Machine-learning estimates, not calculations

We ran ML-r2SCAN meta-GGA on Ni migration by the vacancy mechanism in AlAs (space group F-43m) (zinc-blende, on Al's site, paired with a vacancy of Al, charge -2) and found that its migration barrier is 2 eV.
When V_Co-mediated Ni_Co diffusion in Co (space group P63/mmc, hexagonal) (hcp) is calculated with ML-estimated r2SCAN meta-GGA, the migration barrier is 0.82 eV.
When migration of the Mo interstitial in In2O3 (space group Ia-3, cubic) (bixbyite, q=+1) is calculated with surrogate r2SCAN meta-GGA, the migration barrier is 1.39 eV.
We ran surrogate HSE06 hybrid DFT on V_Si-mediated Zr_Si diffusion in SiC (space group P63mc, hexagonal) (4H, q=-2) and found that its migration barrier is 3.78 eV.